Predictions of a model fitted to DFT for materials that may not exist (not simulated directly):

[ML-DFT (PBEsol)] AgCu3Sb2Sc in C222_1, (010) surface plane: work function = 4.4 eV
[ML-r2SCAN meta-GGA] Hf2Zr3C4 in C2/m, (301) surface: work function = 3.4 eV